BiSnO2F (space group P21/m), at 300 K by ML-r²SCAN -> frequency ω at which the normalized cumulative κ<sub>L</sub> reaches 50% 35.9 cm-1
PHf2SbTe2 (space group P-3m1) by ML-r²SCAN+rVV10 -> E 79 GPa
Mg<sub>2</sub>Sc<sub>5</sub>Te (space group I4/mcm, #140) by ML-r²SCAN -> elastic tensor component C<sub>44</sub> 43.5 GPa
AlRhCo<sub>2</sub> (space group P4/mmm, #123) by ML-r²SCAN -> highest plasma frequency ω<sub>p</sub> in any direction 5.76 eV